Within ML-r2SCAN+rVV10, Nb$_{2}$Pd$_{3}$As$_{5}$ (2L) (remark: this method failed a lab check) is found to have a work of separation of 0.45 J/m2.
bilayer MnSSe was studied in ML-r2SCAN+rVV10 (remark: this method failed a lab check), where its work of separation equals 0.31 J/m2.
Within ML-r2SCAN+rVV10, RuSBr$_{2}$ (2L) (remark: this method failed a lab check) is found to have a work of separation of 0.26 J/m2.
Within ML-r2SCAN+rVV10, Ti$_{5}$P$_{2}$Se$_{4}$ (2L) (remark: this method failed a lab check) is found to have a work of separation of 0.39 J/m2.
Within ML-r2SCAN+rVV10, BaTe (2L) (remark: this method failed a lab check) is found to have a work of separation of 0.28 J/m2.
Within ML-r2SCAN+rVV10, Ta$_{3}$SeBr$_{7}$ (2L) (remark: this method failed a lab check) is found to have a work of separation of 0.25 J/m2.
the In$_{2}$Te$_{5}$ homobilayer (parent space group 15) was studied in ML-r2SCAN+rVV10 (remark: this method failed a lab check), where its work of separation equals 0.28 J/m2.
Within ML-r2SCAN+rVV10, AgAs (2L) (remark: this method failed a lab check) is found to have a work of separation of 0.42 J/m2.
bilayer LaBr3 was studied in ML-r2SCAN+rVV10 (remark: this method failed a lab check), where its work of separation equals 0.29 J/m2.
Within ML-r2SCAN+rVV10, Th$_{2}$GeSe$_{6}$ (2L) (remark: this method failed a lab check) is found to have a work of separation of 0.33 J/m2.
CoCl$_{3}$ (2L) was studied in ML-r2SCAN+rVV10 (remark: this method failed a lab check), where its work of separation equals 0.21 J/m2.
CrSeBr (2L) was studied in ML-r2SCAN+rVV10 (remark: this method failed a lab check), where its work of separation equals 0.24 J/m2.
Within ML-r2SCAN+rVV10, WS$_{2}$ (2L) (remark: this method failed a lab check) is found to have a work of separation of 0.34 J/m2.
ZrBr (2L) was studied in ML-r2SCAN+rVV10 (remark: this method failed a lab check), where its work of separation equals 0.28 J/m2.
bilayer GeP2 was studied in ML-r2SCAN+rVV10 (remark: this method failed a lab check), where its work of separation equals 0.30 J/m2.
Within ML-r2SCAN+rVV10, PdAsS (2L) (remark: this method failed a lab check) is found to have a work of separation of 0.46 J/m2.
Within ML-r2SCAN+rVV10, bilayer NbTe3 (remark: this method failed a lab check) is found to have a work of separation of 0.41 J/m2.
Within ML-r2SCAN+rVV10, bilayer WCu2Te4 (remark: this method failed a lab check) is found to have a work of separation of 0.34 J/m2.
Within ML-r2SCAN+rVV10, CuCr$_{2}$Se$_{6}$ (2L) (remark: this method failed a lab check) is found to have a work of separation of 0.45 J/m2.
Within ML-r2SCAN+rVV10, YCBr (2L) (remark: this method failed a lab check) is found to have a work of separation of 0.23 J/m2.
TaNi$_{2}$S$_{2}$ (2L) was studied in ML-r2SCAN+rVV10 (remark: this method failed a lab check), where its work of separation equals 0.38 J/m2.
bilayer AgSe2Cl was studied in ML-r2SCAN+rVV10 (remark: this method failed a lab check), where its work of separation equals 0.30 J/m2.
bilayer PI3 was studied in ML-r2SCAN+rVV10 (remark: this method failed a lab check), where its work of separation equals 0.20 J/m2.
Within ML-r2SCAN+rVV10, NbBr$_{2}$ (2L) (remark: this method failed a lab check) is found to have a work of separation of 0.23 J/m2.
HfSe$_{5}$ (2L) was studied in ML-r2SCAN+rVV10 (remark: this method failed a lab check), where its work of separation equals 0.28 J/m2.
TaTe$_{2}$ (2L) was studied in ML-r2SCAN+rVV10 (remark: this method failed a lab check), where its work of separation equals 0.41 J/m2.
Within ML-r2SCAN+rVV10, bilayer CoO(OAg) (remark: this method failed a lab check) is found to have a work of separation of 0.50 J/m2.
Within ML-r2SCAN+rVV10, V$_{2}$Se (2L) (remark: this method failed a lab check) is found to have a work of separation of 0.49 J/m2.
CuTe$_{2}$I (2L) was studied in ML-r2SCAN+rVV10 (remark: this method failed a lab check), where its work of separation equals 0.30 J/m2.
Within ML-r2SCAN+rVV10, CuI (2L) (remark: this method failed a lab check) is found to have a work of separation of 0.26 J/m2.
bilayer Li2Pt(OH)6 was studied in ML-r2SCAN+rVV10 (remark: this method failed a lab check), where its work of separation equals 0.72 J/m2.
Within ML-r2SCAN+rVV10, GeS (2L) (remark: this method failed a lab check) is found to have a work of separation of 0.46 J/m2.